Surrogate-model predictions

Task: estimate the ML-HSE06 result for one H atom in an interstitial position adjacent to one K atom in an interstitial position in bixbyite In2O3.
Answer: pair binding energy for a Fermi level at mid-gap -0.19 eV

Q: What does estimated HSE06 give for the F_N-Nb_B complex in c-BN?
A: The binding energy for F_N(0) + Nb_B(-1) → F_N–Nb_B(-1) is 3.65 eV.

Task: estimate the surrogate HSE06 result for Be substituting for Zr paired with W on the Zr site in ZrSiO4 (I41/amd).
Answer: binding energy for Be_Zr(-2) + W_Zr(0) → Be_Zr–W_Zr(-2) 0.16 eV

Task: estimate the ML-estimated HSE06 result for Sr replacing a Ti atom beside a C atom occupying an O site in rutile TiO2.
Answer: charge-conserving binding energy for C_O(+1) + Sr_Ti(-2) → C_O–Sr_Ti(-1) 0.4 eV

Q: What does ML-HSE06 give for beryllium at a tin site paired with substitutional sulfur on the oxygen sublattice in tetragonal rutile SnO2?
A: The Fermi-level-dependent binding energy at mid-gap is 3.62 eV.

Task: estimate the ML-HSE06 result for Fe substituting for Y adjacent to a single Ge atom replacing Y in C-type Y2O3.
Answer: defect-pair binding energy for Fe_Y(+1) + Ge_Y(+1) → Fe_Y–Ge_Y(+2) 0.28 eV

Task: estimate the ML-predicted HSE06 result for the As-on-Si substitution and an extra Li atom between lattice sites side by side in diamond cubic Si (Fd-3m).
Answer: pair binding energy at total charge +2 -0.47 eV

Task: estimate the ML-estimated HSE06 result for Al at a Ga site next to B at a Ga site in monoclinic Ga2O3.
Answer: fixed-charge binding energy for Al_Ga(0) + B_Ga(+1) → Al_Ga–B_Ga(+1) 0.04 eV

Q: What does surrogate HSE06 give for the P_C-Ni_i complex in diamond?
A: The neutral complex dissociation energy is 2.02 eV.

Q: What does ML-predicted HSE06 give for the nearest-neighbour pair of Si occupying one Cu site and Mo occupying one Cu site in cuprite Cu2O?
A: The binding energy (Fermi level at the conduction band's bottom) is 0.32 eV.

Q: What does surrogate HSE06 give for In on W's site next to interstitial Na in bulk 2H-WSe2?
A: The binding energy in the neutral charge state is 1.75 eV.

Q: What does surrogate HSE06 give for the Al_Zn substitutional defect next to one N atom in an interstitial position in zinc-blende ZnSe (F-43m)?
A: The pair binding energy (Al_Zn(+1) + N_i(-1) → Al_Zn–N_i(0)) is 0.97 eV.

Task: estimate the surrogate HSE06 result for Ga on Mo's site next to Sn on Mo's site in 2H-MoS2 (P63/mmc).
Answer: binding energy (Fermi level at mid-gap) -0.22 eV

Task: estimate the estimated HSE06 result for the La-on-Zr substitution next to Ga substituting for Hf in HfZrO4 (Pc) (an ordered alloy).
Answer: binding energy (positive if they attract) (between neutral defects) 1.2 eV

Task: estimate the surrogate HSE06 result for a Fe interstitial next to a Na atom at an interstitial site in zinc-blende SiGe (F-43m) (an ordered alloy).
Answer: energy gain upon Fe_i(0) + Na_i(+1) → Fe_i–Na_i(+1) 0.18 eV

Q: What does surrogate HSE06 give for Cu on Si's site next to Sn on Si's site in alpha-quartz SiO2?
A: The binding energy (positive if they attract) (Fermi level at mid-gap) is 0.33 eV.